Estimates for ideal, clean interfaces

[estimated r2SCAN+rVV10] monoclinic Pt3Si (10-1) with a cubic SrPd2 (110) overlayer: ideal work of separation (W_sep) = 3.28 J m⁻²
[estimated r2SCAN+rVV10] orthorhombic YGe (001) with a GdFeO3-type SrRuO3 (100) overlayer: ideal work of separation (W_sep) = 2.31 J m⁻²